Rough figures, taken from calculations and perturbed at random

HfO2 (space group Pca21), Sr_Hf-H_i pair / approximate HSE06 / binding energy (positive if they attract) (between neutral defects) 4.41 eV
ZB GaAs, Be_Ga-O_As complex / approximate HSE06 / binding energy (positive if they attract) (Fermi level at mid-gap) 0.75 eV